Machine-learning estimates, not calculations

Within estimated r²SCAN+rVV10, Fm-3m PrH2(110) on Pnma CaSnO3(001) (remark: this method failed a lab check: work of separation) is found to have a work of separation W_sep of 2.32 J/m².